Properties predicted by machine learning (not calculations).

[an ML model of a learned potential] amorphous Ga–Si–As (67 at.% Ga, 18 at.% Si and 15 at.% As): ρ_mass = 4.58 g cm⁻³
[ML-DFT-r2SCAN] amorphous In–Ge–Sb (57 at.% In, 26 at.% Ge and 17 at.% Sb) (remark: a learned potential made the glass): εs = 29.9